Estimated by a model fitted to DFT

When P-31m CaSb2O6(10-12) on Fm-3m Ar(100) is calculated with ML-predicted r2SCAN+rVV10, the work per unit area to separate the interface into two free surfaces is 0.2 J/m².
When Ca3BN3(110) covered by Ru2Si(001) is calculated with ML-predicted r2SCAN+rVV10 (remark: this method failed a lab check: work of separation), the work per unit area to separate the interface into two free surfaces is 1.9 J/m².
When LaGaO3(001) covered by FeCo(110) is calculated with ML-predicted r2SCAN+rVV10 (remark: this method failed a lab check: work of separation), the work per unit area to separate the interface into two free surfaces is 1.6 J/m².
We ran ML-predicted r2SCAN+rVV10 on Li3PO4(100) covered by As2Te3(001) and found that its work per unit area to separate the interface into two free surfaces is 0.2 J/m².